Rough figures, taken from calculations and perturbed at random

compound & space group & system & method & remark & result \\
\hline
4H-SiC & - & P(C)–Mg(Si) & approximate HSE & - & (0/-) CTL above the VBM 0.98 eV \\
InGaZnO4 & P2/m & Sn on In's site next to interstitial F, an ordered alloy & approximate HSE & Sn_In–F_i(+2) can rearrange into a lower defect; Sn_In–F_i(+1) is lower with its parts further apart; the host may rearrange around Sn_In–F_i(+1); Sn_In–F_i can rearrange into a lower defect & (2+/+) CTL above the VBM -0.24 eV \\
sinoite (Si₂N₂O) & - & V(N)–O(N) & approximate HSE & - & (2+/0) CTL above the VBM 2.09 eV \\
alpha-Al2O3 & R-3c & Zn on Al's site next to a vacancy of Al & approximate HSE & Zn_Al–v_Al(-4) may not be converged; Zn_Al–v_Al can rearrange into a lower defect & (3-/4-) CTL above the VBM 2.3 eV \\
alpha-quartz GeO₂ & P3₁21, trigonal & Y(Ge)–F(O) & approximate HSE & - & (+/0) CTL above the VBM 1.34 eV \\
baddeleyite-type HfO₂ & - & C(O)–Ba(Hf) & approximate HSE & Ba_Hf–C_O(-2) has rearranged away from the named sites; the host may rearrange around Ba_Hf–C_O(-2) & (2+/2-) CTL above the VBM 2.94 eV \\
h-BN & P63/mmc & Mg on B's site next to N on B's site & approximate HSE & - & (+/0) CTL above the VBM 1.8 eV \\
baddeleyite (ZrO₂) & - & Al(Zr)–Al(Zr) & approximate HSE & - & (0/2-) CTL above the VBM 1.74 eV \\
bixbyite In₂O₃ & Ia3̄, cubic & V(O)–C(O) & approximate HSE & C_O–v_O(+6) may not be converged; the host may rearrange around C_O–v_O(+4) & (6+/4+) CTL above the VBM 1.4 eV \\